Machine-learning estimates, not calculations

Calculations on Au(100) deposited on LaMg2(100) with surrogate r2SCAN+rVV10 yield a work of separation per unit area of 3.06 J/m². Calculations on TaB2(10-11) deposited on Sr(0001) with surrogate r2SCAN+rVV10 yield a work of separation per unit area of 1.9 J/m². With surrogate r2SCAN+rVV10, we obtain for IrO2(100) with a Fe(110) overlayer (remark: this method has passed no lab check, and failed one on pairs that react) an interface separation energy of 3.92 J/m². With surrogate r2SCAN+rVV10, we obtain for R-3m SrCN2(11-20) on I4/mmm Ba2HfS4(110) a work of separation per unit area of 0.59 J/m². Calculations on NbTe2(10-1) deposited on AgInSe2(110) with surrogate r2SCAN+rVV10 (remark: this method failed a lab check: work of separation) yield a work of separation per unit area of 0.21 J/m². Calculations on Hf3AlN(021) deposited on AlTi4N3(0001) with surrogate r2SCAN+rVV10 yield a work of separation per unit area of 4.1 J/m². Calculations on Mo3Ge(100) deposited on ThS2(011) with surrogate r2SCAN+rVV10 (remark: this method failed a lab check: work of separation) yield a work of separation per unit area of 1.99 J/m². With surrogate r2SCAN+rVV10, we obtain for MoN(10-10) deposited on Pt(100) a work of separation per unit area of 4.2 J/m². With surrogate r2SCAN+rVV10, we obtain for TaRu(110) deposited on Pd4Se(001) a work of separation per unit area of 4.73 J/m². With surrogate r2SCAN+rVV10, we obtain for KBiS2(11-20) deposited on AgYTe2(100) a work of separation per unit area of 0.28 J/m². With surrogate r2SCAN+rVV10, we obtain for Fd-3m HfMo2(111) on Pm-3m YAg(111) a work of separation per unit area of 3.97 J/m². With surrogate r2SCAN+rVV10, we obtain for R-3m B13C2(01-12) on Pnma IrSi(011) a work of separation per unit area of 3.6 J/m². Calculations on Fm-3m SrO(100) on P4/nmm CaHCl(001) with surrogate r2SCAN+rVV10 yield a work of separation per unit area of 0.42 J/m². Calculations on 4H-structured SiC(11−20) with a Pd(001) overlayer with surrogate r2SCAN+rVV10 (remark: this method failed its lab check) yield an interface separation energy of 3.55 J/m². With surrogate r2SCAN+rVV10, we obtain for I4/mmm VNi3(001) on F-43m GaAs(100) (remark: this method failed a lab check: work of separation) a work of separation per unit area of 3.33 J/m². Calculations on ZnO(10-10) deposited on ScTaO4(010) with surrogate r2SCAN+rVV10 yield a work of separation per unit area of 1.86 J/m². Calculations on Zr3Al3C5(0001) deposited on Pd4Se(100) with surrogate r2SCAN+rVV10 yield a work of separation per unit area of 3.86 J/m². With surrogate r2SCAN+rVV10, we obtain for Pt2Te3(0001) deposited on Ti5Si4(100) a work of separation per unit area of 1.73 J/m². Calculations on BaAg5(0001) deposited on Nb5Si3(110) with surrogate r2SCAN+rVV10 yield a work of separation per unit area of 2.46 J/m². With surrogate r2SCAN+rVV10, we obtain for Au(110) deposited on KHoS2(10-11) (remark: this method failed a lab check: work of separation) a work of separation per unit area of 0.87 J/m². Calculations on Na2PtO2(001) deposited on Sr2B2O5(001) with surrogate r2SCAN+rVV10 yield a work of separation per unit area of 0.84 J/m². With surrogate r2SCAN+rVV10, we obtain for V6C5(0001) deposited on Ti2InN(0001) a work of separation per unit area of 6.18 J/m². With surrogate r2SCAN+rVV10, we obtain for R-3m B13C2(01-15) on Fm-3m ScSb(100) a work of separation per unit area of 2.03 J/m². With surrogate r2SCAN+rVV10, we obtain for Al(100) deposited on Bi2TeO5(100) (remark: this method failed a lab check: work of separation) a work of separation per unit area of 0.83 J/m². Calculations on CuAu(001) deposited on Lu2Si2O7(010) with surrogate r2SCAN+rVV10 (remark: this method failed a lab check: work of separation) yield a work of separation per unit area of 1.43 J/m². Calculations on CuAu3(100) deposited on LuMg(100) with surrogate r2SCAN+rVV10 yield a work of separation per unit area of 4.17 J/m². Calculations on SnF4(001) deposited on Li3Sb(100) with surrogate r2SCAN+rVV10 yield a work of separation per unit area of 1.5 J/m². Calculations on FeNi3(111) deposited on CuAu3(111) with surrogate r2SCAN+rVV10 yield a work of separation per unit area of 3.21 J/m². With surrogate r2SCAN+rVV10, we obtain for CoGa(110) deposited on Sr3SiO(100) (remark: this method failed a lab check: work of separation) a work of separation per unit area of 1.44 J/m². Calculations on FePt(001) deposited on MoSi2(001) with surrogate r2SCAN+rVV10 yield a work of separation per unit area of 4.74 J/m². Calculations on Ti3O(0001) deposited on B6O(10-11) with surrogate r2SCAN+rVV10 (remark: this method failed a lab check: work of separation) yield a work of separation per unit area of 5.49 J/m². With surrogate r2SCAN+rVV10, we obtain for CuBSe2(110) deposited on BiTaO4(010) a work of separation per unit area of 0.36 J/m².